Estimated by a model fitted to DFT

crystal; symmetry; system; functional; remark; (-2/-3) level measured from the valence band maximum [eV]
monoclinic HfO2; P21/c; Hf interstitial with a single Te atom replacing O as its nearest neighbour; ML-predicted HSE06; shallow levels aren't counted; 5.56